Estimated by a model fitted to DFT

surrogate hybrid DFT (HSE06) predicts that the Zr_Si–As_Si pair in sinoite (Si2N2O) has a binding energy (positive if they attract) (between neutral defects) of 0.36 eV.
surrogate hybrid DFT (HSE06) gives the Ti_Hf–Cu_Hf pair in hafnium oxide HfO2 (#29) a binding energy (positive if they attract) (Cu_Hf(-3) + Ti_Hf(-1) → Cu_Hf–Ti_Hf(-4)) of -0.18 eV.
ML-hybrid DFT (HSE06) gives the Ba_Zr–As_O pair in ordered Hf0.5Zr0.5O2 (#7) (ordered mixed crystal) a binding energy (positive if they attract) (As_O(+1) + Ba_Zr(-2) → As_O–Ba_Zr(-1)) of 1.15 eV.
estimated hybrid DFT (HSE06) gives the Cr_i–Be_Zn pair in zinc oxide ZnO a binding energy (positive if they attract) (Be_Zn(0) + Cr_i(+1) → Be_Zn–Cr_i(+1)) of 0.61 eV.
ML-predicted hybrid DFT (HSE06) gives the Li_Al–La_Al pair in α-Al2O3 a binding energy (positive if they attract) (La_Al(0) + Li_Al(0) → La_Al–Li_Al(0)) of 1.46 eV.
surrogate hybrid DFT (HSE06) predicts that the Ti_In–As_O pair in indium gallium zinc oxide InGaZnO4 (#10) (ordered mixed crystal) has a binding energy (positive if they attract) (As_O(0) + Ti_In(+1) → As_O–Ti_In(+1)) of 0.27 eV.
ML-hybrid DFT (HSE06) predicts that the V_O–Sr_Ga pair in beta-Ga2O3 (#12) has a binding energy (positive if they attract) (Sr_Ga(-1) + v_O(0) → Sr_Ga–v_O(-1)) of 0.54 eV.
ML-predicted hybrid DFT (HSE06) gives the Te_N–C_N pair in β-Si3N4 a binding energy (positive if they attract) (C_N(+1) + Te_N(+1) → C_N–Te_N(+2)) of 0.38 eV.
ML-hybrid DFT (HSE06) predicts that the Sr_Hf–N_O pair in HfSiO4 (#141) has a binding energy (positive if they attract) (Fermi level at the conduction band's bottom) of -1.18 eV.
estimated hybrid DFT (HSE06) gives the Be_i–Cd_B pair in cubic BN a binding energy (positive if they attract) (between neutral defects) of 4.58 eV.
surrogate hybrid DFT (HSE06) predicts that the Te_As–Re_Ga pair in gallium arsenide GaAs has a binding energy (positive if they attract) (between neutral defects) of 0.73 eV.
ML-estimated hybrid DFT (HSE06) predicts that the V_S–Mg_Zn pair in zinc-blende ZnS has a binding energy (positive if they attract) (Fermi level at mid-gap) of 0.3 eV.
ML-hybrid DFT (HSE06) gives the W_Ga–In_Ga pair in gallium nitride GaN a binding energy (positive if they attract) (In_Ga(0) + W_Ga(+2) → In_Ga–W_Ga(+2)) of 0.05 eV.
ML-hybrid DFT (HSE06) gives Hf on B's site next to interstitial H in cubic BAs (F-43m) a binding energy (positive if they attract) (Fermi level at mid-gap) of 1.03 eV.
surrogate hybrid DFT (HSE06) predicts that the Si_In–Be_In pair in bixbyite In2O3 has a binding energy (positive if they attract) (between neutral defects) of 2.1 eV.
ML-predicted hybrid DFT (HSE06) predicts that Cl on S's site next to interstitial Cr in 2H-WS2 (P63/mmc) has a binding energy (positive if they attract) (Cl_S(+1) + Cr_i(+1) → Cl_S–Cr_i(+2)) of -0.31 eV.
ML-estimated hybrid DFT (HSE06) gives W on C's site next to interstitial H in 4H-SiC (P63mc) a binding energy (positive if they attract) (between neutral defects) of 2.64 eV.
surrogate hybrid DFT (HSE06) gives the Na_i–Li_i pair in low quartz (SiO2) a binding energy (positive if they attract) (Li_i(+1) + Na_i(+1) → Li_i–Na_i(+2)) of -1.1 eV.
surrogate hybrid DFT (HSE06) predicts that La on Zr's site next to a vacancy of Zr in monoclinic ZrO2 (P21/c) has a binding energy (positive if they attract) (La_Zr(-1) + v_Zr(0) → La_Zr–v_Zr(-1)) of 0.88 eV.
ML-hybrid DFT (HSE06) predicts that C on S's site next to Y on Mo's site in 2H-MoS2 (P63/mmc) has a binding energy (positive if they attract) (C_S(0) + Y_Mo(-1) + h⁺ → C_S–Y_Mo(0)) of 0.88 eV.
estimated hybrid DFT (HSE06) gives the P_Mg–Ge_Mg pair in magnesium oxide MgO a binding energy (positive if they attract) (Ge_Mg(-2) + P_Mg(-1) → Ge_Mg–P_Mg(-3)) of 1.71 eV.
ML-predicted hybrid DFT (HSE06) predicts that the Li_Cd–As_Te pair in cadmium telluride CdTe has a binding energy (positive if they attract) (As_Te(0) + Li_Cd(-1) → As_Te–Li_Cd(-1)) of 0.15 eV.
surrogate hybrid DFT (HSE06) predicts that S on Se's site next to Si on Zn's site in zinc-blende ZnSe (F-43m) has a binding energy (positive if they attract) (S_Se(0) + Si_Zn(+2) → S_Se–Si_Zn(+2)) of 0.04 eV.
ML-estimated hybrid DFT (HSE06) gives the P_i–Y_In pair in indium phosphide InP a binding energy (positive if they attract) (between neutral defects) of 0.31 eV.